Estimates from a network trained on simulations (not first-principles results).

Within ML-DFT-HSE06, NaSc2TlSe4 [Pnma] is found to have a formation energy of -1.56 eV per atom.